Approximate values: calculated results with some random noise added.

For a nearest-neighbor Ga$_{\mathrm{Mg}}$–Ga$_{\mathrm{Mg}}$ pair in MgO (No. 225), the binding energy (positive if they attract) (Ga_Mg(+1) + Ga_Mg(+1) → Ga_Mg–Ga_Mg(+2)) expected from approximate PBE0 is about -0.22 eV.
With the approximate hybrid DFT (HSE06) functional, the binding energy (positive if they attract) (Ga_Ge(-1) + v_Ge(-2) → Ga_Ge–v_Ge(-3)) for a nearest-neighbor Vac$_{\mathrm{Ge}}$–Ga$_{\mathrm{Ge}}$ pair in diamond-cubic Ge (No. 227) works out to about 0.06 eV.
Within the approximate PBE0 approximation, the binding energy (positive if they attract) (C_O(0) + Mg_Si(-2) → C_O–Mg_Si(-2)) for a nearest-neighbor Mg$_{\mathrm{Si}}$–C$_{\mathrm{O}}$ pair in low quartz (SiO$_{2}$) takes the value about -0.37 eV.
Entry for a nearest-neighbor Vac$_{\mathrm{Sn}}$–Vac$_{\mathrm{O}}$ pair in rutile SnO$_{2}$ (No. 136) (remark: v_O–v_Sn can rearrange into a lower defect; v_Sn(-4) may not be converged; v_Sn can rearrange into a lower defect): approximate hybrid DFT (HSE06) binding energy (positive if they attract) (Fermi level at the conduction band's bottom) = about 3.7 eV.
For reference, the approximate PBE0 binding energy (positive if they attract) (La_Hf(0) + La_Hf(0) → La_Hf–La_Hf(0)) for a nearest-neighbor La$_{\mathrm{Hf}}$–La$_{\mathrm{Hf}}$ pair in HfO$_{2}$ (No. 29) is 0.7 eV.
Approximate DFT (r2SCAN) puts the binding energy (positive if they attract) (Ba_Hf(-2) + Sc_Hf(-1) → Ba_Hf–Sc_Hf(-3)) for a nearest-neighbor Sc$_{\mathrm{Hf}}$–Ba$_{\mathrm{Hf}}$ pair in monoclinic HfO$_{2}$ at about -0.56 eV.
The entry for a nearest-neighbor Vac$_{\mathrm{N}}$–C$_{\mathrm{N}}$ pair in wurtzite GaN records the approximate hybrid DFT (HSE06) binding energy (positive if they attract) (Fermi level at mid-gap) as 0.5 eV.
Our approximate hybrid DFT (HSE06) estimate of the binding energy (positive if they attract) (Mg_Ga(-1) + S_N(+1) → Mg_Ga–S_N(0)) for a nearest-neighbor S$_{\mathrm{N}}$–Mg$_{\mathrm{Ga}}$ pair in alpha-GaN is about 0.69 eV.
For a system consisting of a nearest-neighbor O$_{\mathrm{i}}$–Zr$_{\mathrm{Si}}$ pair in α-quartz SiO$_{2}$, the approximate DFT (r2SCAN) binding energy (positive if they attract) (Zr_Si(0) + O_i(+1) → Zr_Si–O_i(+1)) is about 0.5 eV.
For a nearest-neighbor S$_{\mathrm{O}}$–Ca$_{\mathrm{Hf}}$ pair in baddeleyite-type HfO$_{2}$ (remark: the host may rearrange around Ca_Hf–S_O(+6); Ca_Hf–S_O(+6) may not be converged; the host may rearrange around Ca_Hf(0); the host may rearrange around S_O(+6); S_O(+6) may not be converged), the approximate PBE0 binding energy (positive if they attract) (Ca_Hf(0) + S_O(+6) → Ca_Hf–S_O(+6)) is about 1.50 eV.
Checked the approximate hybrid DFT (HSE06) binding energy (positive if they attract) (Fermi level at mid-gap) for Ga on Ge's site next to interstitial Li in diamond-cubic Ge (Fd-3m) and got 0.16 eV.
The table lists the approximate hybrid DFT (HSE06) binding energy (positive if they attract) (Li_Al(-2) + Zn_Al(-1) → Li_Al–Zn_Al(-3)) for a nearest-neighbor Zn$_{\mathrm{Al}}$–Li$_{\mathrm{Al}}$ pair in 2H-AlN as about -0.78 eV.
With the approximate hybrid DFT (HSE06) functional, the binding energy (positive if they attract) (Fermi level at the conduction band's bottom) for a nearest-neighbor Vac$_{\mathrm{O}}$–Sn$_{\mathrm{Hf}}$ pair in m-HfO$_{2}$ works out to about 1.39 eV.
Question: For a nearest-neighbor Sr$_{\mathrm{Zr}}$–Nb$_{\mathrm{Zr}}$ pair in monoclinic ZrO$_{2}$, what is the binding energy (positive if they attract) (Nb_Zr(0) + Sr_Zr(-2) → Nb_Zr–Sr_Zr(-2)) in approximate PBE0? Answer: 0.09 eV.
For a nearest-neighbor Ge$_{\mathrm{Y}}$–Ca$_{\mathrm{Y}}$ pair in cubic Y$_{2}$O$_{3}$ (No. 206) (remark: some electrons of Ca_Y–Ge_Y(-4) may be the host's own; some electrons of Ge_Y(-3) may be the host's own), the binding energy (positive if they attract) (Ca_Y(-1) + Ge_Y(-3) → Ca_Y–Ge_Y(-4)) expected from approximate PBE0 is -1.0 eV.
Turning to a nearest-neighbor Zr$_{\mathrm{Al}}$–Hf$_{\mathrm{Al}}$ pair in α-Al$_{2}$O$_{3}$ (remark: some electrons of Hf_Al–Zr_Al(-3) may be the host's own; some electrons of Hf_Al(-2) may be the host's own), the approximate hybrid DFT (HSE06) binding energy (positive if they attract) (Fermi level at the conduction band's bottom) amounts to 1.5 eV.
Method: approximate hybrid DFT (HSE06); property: binding energy (positive if they attract) (Fermi level at the conduction band's bottom); structure: a nearest-neighbor Si$_{\mathrm{La}}$–Ge$_{\mathrm{La}}$ pair in hexagonal La$_{2}$O$_{3}$ (remark: some electrons of Ge_La–Si_La(-4) may be the host's own; Ge_La–Si_La(-4) may not be converged; the host may rearrange around Ge_La–Si_La(-4)); value: -0.3 eV.
For the binding energy (positive if they attract) (Fermi level at the valence band's top) for a nearest-neighbor Se$_{\mathrm{Si}}$–Sb$_{\mathrm{Si}}$ pair in c-Si, the approximate hybrid DFT (HSE06) value is -0.42 eV.
